Estimated by a model fitted to DFT

crystal; case; functional; remark; -2/-3 ionization level above the VBM [eV]
beta-Ga2O3; interstitial F beside Li substituting for Ga; ML-HSE06; shallow levels aren't counted; 2.57